Estimated by a model fitted to DFT

Re on Sc's site next to Zr on Sc's site in cubic Sc2O3 was studied in ML-predicted HSE06 (remark: shallow levels aren't counted), where its +4/+3 level, VBM-referenced equals 1.14 eV. P on O's site next to interstitial F in α-quartz SiO2 (P3221) was studied in estimated HSE06 (remark: shallow levels aren't counted), where its -1/-2 level, VBM-referenced equals 5.35 eV. Within estimated HSE06, Ag on Al's site next to C on N's site in 2H-AlN (remark: shallow levels aren't counted) is found to have a transition level above valence band (+5/+4) of 0.14 eV. The Lu_Hf-Zr_Hf complex in HfO2 (Pca21) was studied in surrogate HSE06 (remark: shallow levels aren't counted), where its transition level above valence band (+1/0) equals 0.46 eV. A Ga atom occupying a Si site paired with a N_i interstitial in 4H-SiC was studied in ML-predicted HSE06 (remark: shallow levels aren't counted), where its location of ε(+2/+1) above the valence band edge equals 0.11 eV.